Estimates, from a fitted model

For each compound: ML-estimated enthalpy of formation ΔH_f [eV per atom]; ML-estimated volume per atom [Å³]; ML-estimated Vickers hardness [HV]
Ge3N5 | -0.02 9.6 2600
V2As | -0.52 14.1 729
K2CdF6 [Fm-3m, no. 225] | -2.25 15.8 140
Ba0.89Sr0.11SnO3 | -2.59 13.9 1000
TbSB4 | -0.87 11.1 1900
KSiSN [C2/c, no. 15] | -1.20 19.4 310
SrSb [P21/c] | -1.06 36 200
YIn2 | -0.56 25 210
Eu2H8S3O16 | -1.79 10.5 360
C0.98B0.02 | -0.01 6.1 9000
Ca2Mn0.98Cd0.02GaO5.05 | -2.68 12.3 800
GdLi3O3 | -2.73 10.5 490
Ca0.1Eu0.9B0.48Pd3 | -0.68 16.4 420
Se0.87Te0.13 | -0.01 27 90
K2H2SO5 | -1.77 13.5 100
YRu | -0.36 19.6 230